Surrogate-model predictions for materials that may not exist (not first-principles results).

Compound & Space group & Case & Method & Result \\
\hline
hafnium beryllium carbide HfBe$_{2}$C$_{6}$ & No. 166 & (10$\bar{1}$2) facet & ML-DFT-r2SCAN & workfunction 4.05 eV \\
magnesium aluminum tin nitride MgAl$_{2}$SnN$_{4}$ & No. 31 & temperature: 300 & ML-DFT-r2SCAN & average lattice thermal conductivity κ$_{L}$ at room temperature without isotope scattering (Boltzmann transport equation, r2SCAN) 66 W m-1 K-1 \\